A fitted model's guesses:

Ca7H12Br2 in #174 by ML-r2SCAN meta-GGA (remark: without LO-TO splitting) -> highest Γ-point phonon frequency 1151 cm⁻¹
single-layer lead iodide supported on ruthenium(10-10) by ML-r2SCAN+rVV10 -> unrelaxed separation energy per unit area 1.03 J/m2
(11-2)-oriented Al16O23 surface in #5 by ML-r2SCAN meta-GGA -> ionisation energy 5.46 eV
CsCoScSe3 in #63 by ML-r2SCAN+rVV10 -> estimated E_g 0.89 eV